Calculated results with some random noise added

Calculations on a N–Sr defect pair (N_O–Sr_Hf) in monoclinic hafnia with approximate HSE06 hybrid DFT yield an E(2+/3+) - E_VBM of 0.82 eV. Calculations on a Ca–Zr defect pair (Ca_Al–Zr_Al) in α-aluminum oxide with approximate HSE06 hybrid DFT yield an E(0/+) - E_VBM of 1.27 eV.